Surrogate-model predictions

monoclinic HfO2, vacant Hf site beside N on the O site / estimated HSE06 / charge-conserving binding energy for N_O(+1) + v_Hf(0) → N_O–v_Hf(+1): 5.13 eV
zinc-blende SiC, interstitial F next to interstitial Fe / estimated HSE06 / binding energy with the Fermi level at mid-gap: 1.03 eV